Estimates, from a fitted model

# ML-estimated bandgap [eV]; ML-estimated room-temperature thermal conductivity [W/(m K)]; ML-estimated atomic volume [Å³]; ML-estimated enthalpy of formation from the elements [eV/at.]; ML-estimated Debye temperature [K]
AlN0.96C0.04, 5.9 77 10.4 -1.60 966
N0.5As0.5I3, 1.8 0.73 40 0.09 102
Ni3CsPd2O6, 1.4 4.3 14.8 -1.08 270
KSrPSe4, 2.8 1.0 30 -1.16 179
EuHgGeS4, 2.3 1.1 24 -1.04 211
Cs0.8Zn4In5Tl0.2Te12, 1.6 1.0 33 -0.51 165
Cs2KIBr2, 6.0 0.65 43 -1.97 130
CsScSe2, 2.4 1.4 29 -1.84 226
SrZrS0.5Se2.5, 1.5 1.1 26 -1.89 247
Lu0.66Yb0.34VO4, 3.6 4.9 12.9 -3.16 414
Li0.85Na0.15CaAs, 1.7 2.8 21 -1.12 370
Hf0.2SrTi0.8O3, 3.3 4.8 12.2 -3.50 497
Eu0.16Zn0.84Te, 1.8 1.8 29 -0.77 193
Sr2.6Ca0.4AlAs3, 1.3 1.1 28 -1.17 263
Ho3Al5O12, 6.5 9 10.7 -3.67 638
BaGa2Te4, 1.4 1.1 35 -0.92 167